Rough figures, taken from calculations and perturbed at random

[approximate HSE06] HfZrO4, Cr interstitial, q = 0, ordered ferroelectric, unpaired electrons: 2 (remark: If the spin changes on the way, to 4 unpaired electrons, the barrier in r2SCAN could be as low as 1.94 eV; If the spin changes on the way, to 4 unpaired electrons, the barrier in HSE06 could be as low as 1.79 eV): migration energy (along [1 0 0]) = 2.03 eV